# Learned estimates of DFT results for possibly hypothetical materials (not first-principles results)

According to ML-r2SCAN+rVV10 with HSE06 band edges, a Se antisite on the Al site in rhombohedral Al2Te2Se in R-3m (growth conditions most conducive to defect formation) (remark: further charges may be stable) has a formation energy with Fermi level in mid gap of 1.93 eV.